Surrogate-model predictions (not calculations).

We ran ML-HSE on Ca$_3$CoFeO$_6$ in C2/c and found that its predicted band gap is 3.04 eV. We ran ML-HSE on SrNb2O6 in Pba2 and found that its predicted band gap is 4.12 eV. We ran ML-HSE on Mg$_3$H$_{10}$Ir$_2$Au$_3$ in C2 and found that its predicted band gap is 0.00 eV. We ran ML-HSE on CaCo$_3$Rh$_4$O$_{12}$ in Im$\bar{3}$ and found that its predicted band gap is 0.00 eV. We ran ML-HSE on CsLi$_2$In$_2$Se$_7$S in P2/m and found that its predicted band gap is 1.38 eV. When BNbBr$_8$ in Cmcm is calculated with an ML model of an optimally tuned hybrid with spin-orbit coupling, the predicted band gap is 3.54 eV. We ran ML-GW (G₀W₀@r²SCAN) on CaPtNpO$_6$ in Pbcm and found that its predicted band gap is 2.15 eV. We ran ML-HSE on MgZn$_2$Be$_2$Te$_5$ in C2 and found that its predicted band gap is 2.88 eV. We ran ML-HSE on BaAg$_2$ in P6$_3$/m and found that its predicted band gap is 0.00 eV. We ran ML-HSE on LaAs3O9 in P63/m and found that its predicted band gap is 5.67 eV. We ran ML-DD-r²SCANH on Sr$_9$Ca$_6$La$_8$Er$_{12}$O$_{45}$ in P2$_1$/m (remark: 4f levels left out) and found that its predicted band gap is 5.74 eV. We ran ML-HSE on Rb$_2$NaBP$_2$ in C2/m and found that its predicted band gap is 2.57 eV. When Ca$_6$V$_6$H$_2$SO$_{25}$ in Cmc2$_1$ is calculated with ML-GW (G₀W₀@r²SCAN), the predicted band gap is 5.26 eV. We ran ML-DD-r²SCANH on In$_3$GaGe$_{10}$N$_{16}$ in P1 and found that its predicted band gap is 2.39 eV. We ran an ML model of an optimally tuned hybrid with spin-orbit coupling on BiSnO$_2$Br in Cm and found that its predicted band gap is 2.29 eV. When Sr$_2$VO$_4$F in Pbcm is calculated with ML-HSE, the predicted band gap is 5.54 eV. When Au$_2$GeO$_3$ in P2$_1$2$_1$2$_1$ is calculated with ML-evGW0, the predicted band gap is 1.90 eV. We ran ML-HSE on Sc7PI12 in R-3 and found that its predicted band gap is 0.16 eV. We ran ML-HSE on NaHfAgSn$_2$Hg$_7$ in R$\bar{3}$m and found that its predicted band gap is 0.00 eV. We ran ML-HSE on Gd$_3$TiO$_6$ in P1 and found that its predicted band gap is 2.44 eV. When potassium vanadyl phosphate in P4/n is calculated with ML-HSE, the predicted band gap is 3.96 eV. We ran ML-HSE on InPSe₃S in P1, no. 1 and found that its predicted band gap is 2.56 eV. When C6H16F6N4O4Ru in P-1 is calculated with ML-HSE, the predicted band gap is 3.92 eV. When Cd$_3$MnFe$_7$ScS$_{16}$ in C2 is calculated with ML-HSE, the predicted band gap is 1.88 eV.